Wherever a method is named below, the value is a machine-learned estimate of what it would give, not a calculation or measurement. Some random noise has been added.

The table lists the ML-estimated r²SCAN interfacial dopant segregation energy for Au on Si(111) with substitutional As on the Si site at the interface (remark: an idealized interface) as -0.7 eV.
The ML-estimated r²SCAN number for the segregation energy (energy change on moving the dopant from inside the semiconductor to its most stable interface site) of an interface between NbO (relaxed from COD 1010410) and Ge(111) containing the In_Ge substitutional defect (remark: an idealized interface) is -1.9 eV.
Checked the ML-estimated r²SCAN interface segregation energy for the Ti_i defect sitting between the VIr film and the Si(001) surface (remark: an idealized interface) and got -1.8 eV.
The segregation energy (dopant energy at the best interface site minus that inside the semiconductor) for Mg occupying one Si site where a-Dy₀.₉Si₀.₁O₁.₅₅ meets SiGe(001) (remark: an idealized interface; a learned potential made the glass), according to ML-estimated r²SCAN, is about -0.78 eV.
Within ML-estimated r²SCAN, the dopant segregation energy (best interface site relative to the semiconductor interior, negative if the interface is preferred) for a substitutional Al atom at the junction of a-Ta₀.₇La₀.₃O₂.₂ and Si(001) (remark: an idealized interface; a learned potential made the glass) comes to -1.0 eV.
System: a single B interstitial sitting between the Pb (fcc) film and the Si(111) surface (remark: an idealized interface); functional: ML-estimated r²SCAN; solute segregation energy (energy with the dopant at its preferred interface site less that with it in the semiconductor): -1.7 eV.
Question: For the Zn interstitial where CaSi meets Si(110) (remark: an idealized interface), what is the interface segregation energy (referenced to the dopant inside the semiconductor, negative if the best interface site attracts it) in ML-estimated r²SCAN? Answer: -1.0 eV.
The predicted segregation energy (final minus initial energy as the dopant leaves the semiconductor interior for the best interface site) for the Mo (bcc)/Si(111) heterointerface hosting the Zn_i defect (remark: an idealized interface), using ML-estimated r²SCAN, is -1.9 eV.
Note that the ML-estimated r²SCAN best-site segregation energy (interface minus semiconductor interior) for a single P atom replacing Si at the buried interface of K-covered Si(001) (remark: an idealized interface) is -1.2 eV.
The predicted segregation energy (dopant energy at the best interface site minus that inside the semiconductor) for In on a host lattice site at the Sb/Si(111) interface (remark: an idealized interface), using ML-estimated r²SCAN, is about -0.9 eV.
For reference, the ML-estimated r²SCAN segregation energy per dopant atom for Pd₅In₃ (relaxed from COD 1539292) on Si(111) with the Bi_Si substitutional defect at the interface (remark: an idealized interface) is -1.7 eV.
In the case of a substitutional Sb atom where a-SiO₁.₂₂N₀.₅₂ meets Si(001) (remark: an idealized interface; a learned potential made the glass), the segregation energy (energy change on moving the dopant from inside the semiconductor to its most stable interface site) from ML-estimated r²SCAN is -0.91 eV.
The ML-estimated r²SCAN number for the energy of segregation (dopant at the optimal interface site minus dopant in the semiconductor) of an interface between TiGe₂ and SiGe(001) containing S at an interstitial site (remark: an idealized interface) is about -2.9 eV.
Our ML-estimated r²SCAN estimate of the dopant segregation energy (positive if the dopant prefers the semiconductor interior to every interface site) for an interface between Y₂In and Si(111) containing a substitutional As atom (remark: an idealized interface) is -1.60 eV.
The predicted segregation energy (energy change on moving the dopant from inside the semiconductor to its most stable interface site) for an extra H atom between lattice sites at the interface of Si(001) with an overlayer of GdSi₂ (remark: an idealized interface), using ML-estimated r²SCAN, is -1.43 eV.
The value we adopt for the ML-estimated r²SCAN interfacial segregation energy (energy at the preferred interface site, taking the semiconductor interior as zero) of the Sn_Si substitutional defect sitting between the TiAl film and the Si(111) surface (remark: an idealized interface) is -0.49 eV.
The segregation energy (negative when the best interface site is more stable than a site inside the semiconductor) for interstitial O sitting between the V₃Ge film and the Si(001) surface (remark: an idealized interface), according to ML-estimated r²SCAN, is 0.55 eV.
